Surrogate-model predictions

{"formula": "hexagonal Pt2Ge(10-10) grown on orthorhombic InOF(011)", "xc": "ML-estimated r²SCAN+rVV10", "remark": "this method failed a lab check: work of separation", "work of separation [J/m²]": 1.15}
{"formula": "I4/mmm NbPd3(112) on P63/mmc Os(0001)", "xc": "ML-estimated r²SCAN+rVV10", "work of separation [J/m²]": 5.43}